Estimated by a model fitted to DFT

P-6m2 molybdenum monocarbide (11-20)/Pbam Bi2Al4O9 (010) interface by ML-predicted r2SCAN+rVV10 (remark: this method failed a lab check: work of separation) → ideal work of separation 1.19 J/m2